ML-r²SCAN predicts that NbBO4 in I-4 has an electron effective mass in the ab plane of 3.2 m_e.

ML-r²SCAN gives Ca13V6C2O32 in P212121 an optical polarizability of 55.4 Å³ per formula unit.